Properties predicted by machine learning for materials that may not exist (not simulated directly).

- bilayer of TiTe5: ML-r2SCAN+rVV10 (remark: this method failed a lab check) reversible work of separation per unit interface area 0.291 J/m^2
- amorphous As15Sb18Si67: ML-r2SCAN+D3 (remark: a learned potential made the glass) estimated band gap excluding tail states 1.49 eV
- In2SbTe3(001) surface in Immm: ML-RPBE E_vac − EF 4.28 eV
- MgRh/diamond(100) metal-semiconductor junction: ML-r2SCAN interface energy E_int 3.99 J/m^2
- Mg12Ga3Pt(0001) surface in P-3m1: ML-r2SCAN E_vac − EF 3.58 eV
- amorphous Bi58Ge28Zr14 oxide: ML-r2SCAN with HSE06's shift (remark: a learned potential made the glass; this method failed a lab check) estimated Tauc bandgap Eg 3.67 eV
- LaInTe3 in Ama2: ML-r2SCAN+rVV10 hole effective mass mh* 0.61 m₀
- Hf4GaGeC2 in P-6m2: ML-r2SCAN shear modulus 109 GPa
- AgMgInSe3 in Cm: ML-HSE06 estimated band gap 1.20 eV
- Y7FeNi4Te4S5 in Cmcm: ML-r2SCAN B0 80 GPa
- DyIr3B2(11-21) surface in P6/mmm: ML-r2SCAN F adsorption energy (r2SCAN) -1.79 eV
- BAs in P63mc, interstitial H: ML-HSE06 (remark: further charges may be stable) charge-state transition level (0/+1) referenced to the VBM 0.49 eV